Task: estimate the ML-PBEsol result for tetragonal V5B6 (vanadium boride) (space group I41/amd, No. 141).
Answer: bulk modulus 295 GPa

Q: What does ML-r²SCAN give for orthorhombic V12ZnGe3 (vanadium zinc germanide) (space group Pmmm, No. 47)?
A: The bulk modulus is 169 GPa.

Task: estimate the ML-r²SCAN result for orthorhombic intermetallic BaV3ZnSn2 (space group Immm, No. 71).
Answer: bulk modulus 57 GPa

Task: estimate the ML-r²SCAN result for monoclinic Na2MnSn2S6 (sodium manganese tin sulfide) (space group C2/m, No. 12).
Answer: bulk modulus 41.8 GPa

Q: What does ML-r2SCAN+rVV10 give for hexagonal Y6Co2As3P2 (space group P63/mcm, No. 193)?
A: The bulk modulus is 94 GPa.

Q: What does ML-r²SCAN give for tetragonal intermetallic LaYAuMg (space group P4mm, No. 99)?
A: The bulk modulus is 53 GPa.

Q: What does ML-r²SCAN give for hexagonal Pd6RuC7 (palladium ruthenium carbide) (space group P63/mmc, No. 194)?
A: The bulk modulus is 240 GPa.

Q: What does ML-r²SCAN give for monoclinic Ac4AsS3 (space group C2/m, No. 12)?
A: The bulk modulus is 73 GPa.

Q: What does ML-r²SCAN give for trigonal MnAgAs2 (manganese silver arsenide) (space group P-3m1, No. 164)?
A: The bulk modulus is 73 GPa.

Task: estimate the ML-r²SCAN result for orthorhombic intermetallic BaAg6Au6 (space group Immm, No. 71).
Answer: bulk modulus 98 GPa

Q: What does ML-r²SCAN give for tetragonal intermetallic LaMnBi2 (space group I4cm, No. 108)?
A: The bulk modulus is 51.7 GPa.

Task: estimate the ML-r2SCAN+U result for cubic LiAlCr4S8 (lithium aluminum chromium sulfide) (space group F-43m, No. 216).
Answer: bulk modulus 83 GPa

Q: What does ML-r²SCAN give for cubic La3InO (lanthanum indium oxide) (space group Pm-3m, No. 221)?
A: The bulk modulus is 71 GPa.

Task: estimate the ML-r²SCAN result for tetragonal Ca3NiC (calcium nickel carbide) (space group P4/nmm, No. 129).
Answer: bulk modulus 40.6 GPa

Q: What does ML-r²SCAN give for cubic intermetallic TaMn11Ga3Sn (space group Pm-3m, No. 221)?
A: The bulk modulus is 84 GPa.

Q: What does ML-r²SCAN give for rhombohedral Na2Nd2PbO7 (sodium neodymium lead oxide) (space group R-3c, No. 167)?
A: The bulk modulus is 86 GPa.

Task: estimate the ML-r²SCAN result for ScPt9In2 (space group P4/mmm).
Answer: bulk modulus 219 GPa

Q: What does ML-r²SCAN give for monoclinic potassium metaborate (space group P21/c, No. 14)?
A: The bulk modulus is 36.7 GPa.

Q: What does ML-r2SCAN+U+rVV10 give for orthorhombic CuScO3 (copper scandium oxide) (space group Pnma, No. 62)?
A: The bulk modulus is 171 GPa.

Q: What does ML-r²SCAN give for YScAl (space group Pnma)?
A: The bulk modulus is 63 GPa.

Task: estimate the ML-r²SCAN result for Cs8Sr2Ca (space group C2/m).
Answer: bulk modulus 8.0 GPa

Task: estimate the ML-r²SCAN result for rhombohedral Pr16NiGe16Si15 (space group R3, No. 146).
Answer: bulk modulus 78 GPa

Q: What does ML-r2SCAN+rVV10 give for ZrO2(TeO3) (space group P21/c)?
A: The bulk modulus is 99 GPa.

Q: What does ML-r²SCAN give for tetragonal Ca2EuIn3P3 (calcium europium indium phosphide) (space group P4/mmm, No. 123)?
A: The bulk modulus is 51.0 GPa.

Task: estimate the ML-r2SCAN+rVV10 result for monoclinic SrSn2TeSe2 (space group P21/c, No. 14).
Answer: bulk modulus 34.4 GPa

Task: estimate the ML-r²SCAN result for monoclinic intermetallic OsRh6Ag (space group C2/m, No. 12).
Answer: bulk modulus 258 GPa

Task: estimate the ML-r²SCAN result for Mg8Ga4Sn3B6 (space group P3m1).
Answer: bulk modulus 73 GPa

Task: estimate the ML-r2SCAN+rVV10 result for hexagonal intermetallic Sr3Li3Al (space group P-6m2, No. 187).
Answer: bulk modulus 16.4 GPa

Task: estimate the ML-r²SCAN result for tetragonal intermetallic Ni2Pt3Pd (space group P4/mmm, No. 123).
Answer: bulk modulus 227 GPa

Q: What does ML-r²SCAN give for ScZn7Te7P7O35F9 (space group P21)?
A: The bulk modulus is 51.5 GPa.

Task: estimate the ML-r²SCAN result for BaLaPd4 (space group F-43m).
Answer: bulk modulus 95 GPa

Q: What does ML-r2SCAN+rVV10 give for hexagonal Nb10GaSn3C7 (niobium gallium tin carbide) (space group P-6m2, No. 187)?
A: The bulk modulus is 195 GPa.